Task: estimate the ML model of a dielectric-dependent hybrid with spin–orbit coupling result for BaHf<sub>x</sub>Ti<sub>1−x</sub>O<sub>3</sub> (x = 0.75)/YInO<sub>3</sub> grown on SrTiO<sub>3</sub>(001) (remark: this method failed a lab check).
Answer: conduction band offset (YInO<sub>3</sub> relative to BaHf<sub>0.75</sub>Ti<sub>0.25</sub>O<sub>3</sub>) 0.7 eV

Q: What does ML-r²SCAN+rVV10 give for a film of YGa<sub>2</sub>(11-20) (P6/mmm) on SiO<sub>2</sub>(01-11) (P3<sub>2</sub>21) (remark: this method failed a lab check)?
A: The work of separation per unit area is 1.6 J m⁻².

Q: What does ML-r²SCAN+rVV10 give for InTbBa<sub>2</sub>Se<sub>5</sub> in Cmc2<sub>1</sub>?
A: The shear modulus μ is 23 GPa.

Task: estimate the ML-r²SCAN+rVV10 with HSE06 band edges result for the Ti<sub>5</sub>Si<sub>3</sub>(10-10) (P6<sub>3</sub>/mcm)/AlN(11-20) (P6<sub>3</sub>mc) interface (remark: this method failed a lab check).
Answer: Schottky barrier Φ<sub>n</sub> 2.4 eV

Task: estimate the ML-DFT (r2SCAN) result for a dilute Y impurity in P in P6<sub>3</sub>/mmc.
Answer: solution energy E<sub>sol</sub> (elemental solute reference) -1.0 eV

Task: estimate the ML-DFT (r2SCAN) result for AlRe on an a-HfSiO<sub>4</sub> substrate (remark: a learned potential made the glass).
Answer: unrelaxed W<sub>ad</sub> 1.3 J m⁻²

Task: estimate the ML-r²SCAN+rVV10 result for amorphous Mg48La21Sr19Bi12 oxide (remark: a learned potential made the glass).
Answer: ΔE<sub>form</sub> -2.8 eV atom⁻¹

Q: What does ML-DFT (r2SCAN) give for Ni<sub>5</sub>Ge<sub>6</sub> in Immm?
A: The intraband plasma frequency is 4.4 eV.

Q: What does ML-DFT (r2SCAN) give for BiSc6As12 in R-3?
A: The intraband plasma frequency is 2.3 eV.

Task: estimate the ML-r²SCAN+rVV10 result for CrTi<sub>5</sub>NaTe<sub>12</sub> in I4/mmm.
Answer: intraband plasma frequency 2.2 eV

Task: estimate the ML-DFT (r2SCAN) result for ZnMnNi in Imm2.
Answer: formation energy -0.2 eV atom⁻¹

Q: What does ML-r²SCAN+rVV10 give for glassy (Si<sub>0.61</sub>Te<sub>0.39</sub>)O<sub>2</sub> (remark: a learned potential made the glass)?
A: The ΔE<sub>form</sub> is -2.2 eV atom⁻¹.

Task: estimate the ML-r²SCAN+rVV10 with HSE06 band edges result for P63/mmc Ti3Al(0001) on Fm-3m MnS(100) (remark: this method failed a lab check).
Answer: Schottky barrier Φ<sub>n</sub> 0.9 eV

Q: What does ML-r²SCAN with HSE06 band edges give for a MgAu/GaN(0001) Schottky contact (remark: this method failed a lab check)?
A: The Schottky barrier Φ<sub>n</sub> is 1.3 eV.

Task: estimate the ML-DFT (r2SCAN) result for the (10-10) surface of CrB2 in P6/mmm.
Answer: surface energy per unit area 2.7 J m⁻²

Q: What does ML-DFT (r2SCAN) give for H<sub>28</sub>C<sub>23</sub>N<sub>4</sub>O<sub>8</sub>(11-1) surface in C2/c (from the bulk band edges)?
A: The IP is 5.6 eV.

Task: estimate the ML-DFT (r2SCAN) result for Au with Zr in solid solution (800 K).
Answer: grain-boundary segregation free energy ΔG<sub>seg</sub> -0.2 eV

Q: What does ML-DFT (r2SCAN) give for an IrSn/AlAs(001) Schottky contact?
A: The interface energy per unit area is 0.8 J m⁻².

Q: What does ML-DFT (r2SCAN) give for La<sub>10</sub>Si<sub>2</sub>Sn<sub>5</sub>Ge<sub>3</sub>(100) surface in I4mm?
A: The work function Φ is 3.5 eV.

Task: estimate the ML-HSE06 with spin–orbit coupling result for In<sub>0.5</sub>Ga<sub>0.5</sub>As<sub>0.9375</sub>P<sub>0.0625</sub>/Zn<sub>0.1875</sub>Cd<sub>0.6875</sub>Mg<sub>0.125</sub>S<sub>0.8125</sub>Se<sub>0.1875</sub> grown on InP(001) (remark: this method failed a lab check).
Answer: conduction band offset (Zn<sub>0.1875</sub>Cd<sub>0.6875</sub>Mg<sub>0.125</sub>S<sub>0.8125</sub>Se<sub>0.1875</sub> relative to In<sub>0.5</sub>Ga<sub>0.5</sub>As<sub>0.9375</sub>P<sub>0.0625</sub>) 0.2 eV

Q: What does ML-DFT (r2SCAN) give for glassy Ti<sub>17.1</sub>Ta<sub>16.4</sub>O<sub>49.2</sub>N<sub>17.3</sub> (remark: a learned potential made the glass)?
A: The estimated energy gap including band tails is 2.3 eV.

Q: What does ML-DFT (r2SCAN) give for Nb<sub>4</sub>Gd<sub>4</sub>SrO<sub>16</sub> in C2/m (temperature: 300)?
A: The mean κ<sub>lat</sub> at 300 K with no phonon–isotope scattering (r2SCAN phonon BTE) is 3.1 W m⁻¹ K⁻¹.

Task: estimate the ML-DFT (r2SCAN) result for PdCuO<sub>2</sub>(150) surface in Pmmm.
Answer: work function Φ 5.4 eV

Task: estimate the ML-DFT (r2SCAN) result for AuPt<sub>2</sub>Ca<sub>5</sub> in I4/mcm.
Answer: formation energy -0.8 eV atom⁻¹